A fitted model's guesses.

Compound  Symmetry  System  Theory  Remark  Result
amorphous Zr59Al26B15 oxynitride with 20% N  -  -  ML-r2SCAN+rVV10  a learned potential made the glass  formation energy relative to the pure elements -2.97 eV atom⁻¹
amorphous P62B20Co18  -  -  ML-r2SCAN meta-GGA  a learned potential made the glass  gravimetric density 4.29 g/cc
Dy2NCl3  Pbcn, no. 60  (100) surface plane  ML-r2SCAN+rVV10  4f levels left out  ionisation energy 7.02 eV
melt-quenched amorphous lanthanum-selenium (29 at.% La and 71 at.% Se)  -  -  ML-r2SCAN with HSE06's shift  a learned potential made the glass; this method failed a lab check  predicted Tauc gap energy E_T 2.05 eV
Ni2Pt  Pm, no. 6  -  ML-r2SCAN meta-GGA  -  electron-phonon resistivity at 300 K 5.4 micro-ohm cm
γ-Er2Si2O7  -  -  ML-r2SCAN meta-GGA  -  static k value 9.2
Tl2V2ZnO7  Pm, no. 6  -  ML-r2SCAN+U  -  predicted E_g 3.16 eV
amorphous Y44Si33La23 oxynitride with 23% N  -  -  ML-r2SCAN meta-GGA  a learned potential made the glass  energy of formation (E_form) -3.02 eV atom⁻¹
Ca3Ga4Rh2  C2/m  (510) surface  ML-r2SCAN meta-GGA  -  electron work function 3.51 eV
iridium ditelluride contact to single-layer hafnium diselenide  -  -  ML-r2SCAN+rVV10 with HSE06 band edges  this method failed a lab check  electron injection barrier 0.30 eV
body-centered cubic W  -  dilute Sn dopant  ML-r2SCAN meta-GGA  -  enthalpy of solution from the pure element 1.84 eV
In2AsP(110) with a Rh2Si overlayer  -  -  ML-r2SCAN meta-GGA  -  interface energy per unit area 0.83 J/m2
TlYC  C2/m, no. 12  (201) surface plane  ML-r2SCAN meta-GGA  -  electron work function 3.48 eV
U2Pt  I4/mcm, no. 140  (211) surface plane  ML-r2SCAN meta-GGA  -  surface energy σ 1.47 J/m2
largely disordered Ta3Ca on amorphous Al2O3  -  -  ML-r2SCAN meta-GGA  a learned potential made the glass; this method failed a lab check  effective gate work function φ_m,eff 3.38 eV
tantalum disilicide (11−21) with a titanium(0001) overlayer  -  -  ML-r2SCAN+rVV10  this method failed a lab check  work of separation W_sep 4.56 J/m2
amorphous Al53Zr31P16 oxide  -  -  ML-r2SCAN meta-GGA  a learned potential made the glass  static relative permittivity ε_r 11.1
hexagonal tantalum disilicide (0001) deposited on hexagonal hafnium(0001)  -  -  ML-r2SCAN+rVV10  this method failed a lab check  work of separation W_sep 4.66 J/m2
amorphous Ge42Si17Se41  -  -  ML-r2SCAN with HSE06's shift  a learned potential made the glass; this method failed a lab check  predicted Tauc gap energy E_T 0.90 eV
Mg15Ag  P-6m2, no. 187  -  ML-r2SCAN meta-GGA  -  ω_p 5.94 eV
Ac2Ce2Tl4S7N  Pc  temperature: 300  ML-r2SCAN+rVV10  -  isotopically pure average lattice thermal conductivity at room temperature (r2SCAN, BTE) 0.68 W/(m·K)
MgTaTi4Ag3  Pmm2, no. 25  -  ML-r2SCAN meta-GGA  -  predicted E_g 0.00 eV
melt-quenched amorphous Si26.1Al4.2Sc2.5Mg2.5O64.7  -  -  ML-r2SCAN meta-GGA  a learned potential made the glass  energy of formation (E_form) -2.98 eV atom⁻¹
melt-quenched amorphous Hf23Al8.6Ta2.7O65.7  -  -  ML-r2SCAN meta-GGA  a learned potential made the glass  static relative permittivity ε_r 16.9
ordered Zn0.5Cd0.5Se  Pmc2_1, no. 26  -  ML-r2SCAN and r2SCAN+rVV10  -  optical permittivity ε_opt 6.36
amorphous Hf82Al11Sc7 oxynitride with 17% N  -  -  ML-r2SCAN+rVV10  a learned potential made the glass  Young's modulus 158 GPa
La2ZrO5  Pnma, no. 62  point defect Nb_Zr  ML-r2SCAN with HSE06 band edges  further charges may be stable  transition level ε(1+/0) measured from the VBM 4.14 eV
Ca3Ni5Mo4Pd3O26  P-1, no. 2  (001) surface plane, from the bulk band edges  ML-HSE06 hybrid DFT  -  ionisation energy 7.70 eV
lanthanum aluminate/sodium antimonate interface, coherently strained to (001)-oriented CaTiO3  -  -  an ML model of a dielectric-dependent hybrid with spin–orbit coupling  this method failed a lab check  conduction band offset E_c(second layer) − E_c(first layer) -2.62 eV
monolayer MoSi2N4 on NiSi2(111)  -  -  ML-r2SCAN+rVV10 with HSE06 band edges  this method failed a lab check  electron injection barrier 0.83 eV
crystalline Zr3NbN4 on amorphous SiO2  -  -  ML-r2SCAN meta-GGA  a learned potential made the glass; this method failed a lab check  effective gate work function φ_m,eff 3.22 eV
Cu3V2Zn4GeSb  P3m1, no. 156  (0001) surface plane  ML-r2SCAN meta-GGA  -  energy of adsorption of CO (r²SCAN meta-GGA) -0.84 eV